Within ML-DFT-r2SCAN, CoIn3MnLi3Te8 in P2 is found to have an estimated band gap of 0.05 eV.

Within ML-DFT-r2SCAN, titanium dissolved at low concentration in platinum in Fm-3m is found to have a heat of solution from its element of -4.15 eV.